Crystal; Symmetry; Case; Method; Surface energy [J/m²]
Zr3Zn8Ni2Pt23; P1, triclinic; (-121) facet; ML-r2SCAN+rVV10; 2.03
InTaOs2; Fm-3m, cubic; (211) facet; ML-r²SCAN; 2.74